Machine-learning estimates, not calculations

* Cu₆Sn₅ (001) [C2/c] on LaAlO₃ (112̄0) [R3̄c]: ML-estimated r²SCAN+rVV10 (remark: this method failed a lab check: work of separation) work of separation 0.99 J m⁻²
* Cs (110) [Im3̄m] on Ta₂N (101̄0) [P3̄1m]: ML-estimated r²SCAN+rVV10 work of separation 0.88 J m⁻²